Machine-learning estimates, not calculations

{"compound": "rutile SnO2", "space_group": "P42/mnm", "system": "interstitial Cr diffusion, 2+ charge state", "method": "ML-DFT-r2SCAN", "migration barrier [eV]": 0.95}
{"compound": "zinc-blende GaAs", "space_group": "F-43m", "system": "Sc on Ga's site next to Si on As's site", "method": "ML-predicted DFT-HSE06", "association energy (energy cost of separating the pair) for neutral pair from neutral constituents [eV]": 0.04}
{"compound": "monoclinic HfO2", "space_group": "P21/c", "system": "Mn on Hf's site next to W on Hf's site", "method": "surrogate DFT-HSE06", "remark": "shallow levels aren't counted", "ε(0/+1) − E_v [eV]": 2.42}
{"compound": "ZB InP", "system": "defect pair of vanadium in an interstitial position and In-site Mg", "method": "ML-DFT-HSE06", "association energy (energy cost of separating the pair) for Mg_In⁻¹ + vanadium_i⁺² → (Mg_In-vanadium_i)⁺¹ [eV]": 0.9}
{"compound": "bixbyite In2O3", "space_group": "Ia-3", "system": "Be on In's site next to interstitial K", "method": "surrogate DFT-HSE06", "remark": "shallow levels aren't counted", "ε(0/+1) − E_v [eV]": 0.81}
{"compound": "wurtzite GaN", "system": "defect pair of F in an interstitial position and N-site C (F_i–C_N)", "method": "ML-DFT-HSE06", "association energy (energy cost of separating the pair) for Fermi energy at the conduction band edge [eV]": -0.46}
{"compound": "monoclinic ZrO2", "system": "defect pair of Cu in an interstitial position and Zr-site In (Cu_i–In_Zr)", "method": "estimated DFT-HSE06", "remark": "shallow levels aren't counted", "ε(+1/+2) − E_v [eV]": 0.65}
{"compound": "zincite (ZnO)", "system": "defect pair of an O vacancy and Zn-site Mn (V_O–Mn_Zn)", "method": "ML-predicted DFT-HSE06", "remark": "shallow levels aren't counted", "E_c − ε(0/+2) [eV]": 0.8}
{"compound": "ordered zinc-blende SiGe", "space_group": "F-43m", "system": "interstitial Re diffusion, neutral charge state", "method": "estimated DFT-r2SCAN", "migration barrier [eV]": 1.33}
{"compound": "2H-AlN", "system": "defect pair of Cr in an interstitial position and an Al vacancy (Cr_i–V_Al)", "method": "estimated DFT-HSE06", "remark": "shallow levels aren't counted", "ε(-2/-1) − E_v [eV]": 3.67}
{"compound": "4H-SiC", "space_group": "P63mc", "system": "Mg on Si's site next to interstitial Cl", "method": "ML-DFT-HSE06", "association energy (energy cost of separating the pair) for Mg_Si⁻² + Cl_i⁺¹ → (Mg_Si-Cl_i)⁻¹ [eV]": 1.88}
{"compound": "alpha-quartz GeO2", "system": "defect pair of O-site S and Ge-site Hf (S_O–Hf_Ge)", "method": "ML-predicted DFT-HSE06", "association energy (energy cost of separating the pair) for Fermi level at the host's own trapped hole's level [eV]": 1.46}
{"compound": "α-Al2O3", "space_group": "R-3c", "system": "Cu on Al's site next to Mg on Al's site", "method": "ML-DFT-HSE06", "association energy (energy cost of separating the pair) for Fermi energy at the conduction band edge [eV]": -0.82}
{"compound": "diamond cubic Si", "system": "defect pair of Mn in an interstitial position and substitutional C (Mn_i–C_Si)", "method": "ML-DFT-HSE06", "remark": "shallow levels aren't counted", "ε(+1/+2) − E_v [eV]": 0.25}
{"compound": "hafnium zirconium oxide HfZrO4", "space_group": "Pc", "system": "defect pair of a Zr vacancy and Zr-site B (V_Zr–B_Zr), alloy with ordered site occupancy", "method": "ML-predicted DFT-HSE06", "remark": "shallow levels aren't counted", "ε(-2/-1) − E_v [eV]": 1.76}
{"compound": "monoclinic Ga2O3", "system": "defect pair of an O self-interstitial and Ga-site Zn (O_i–Zn_Ga)", "method": "ML-DFT-HSE06", "association energy (energy cost of separating the pair) for Fermi energy at mid-gap [eV]": 0.18}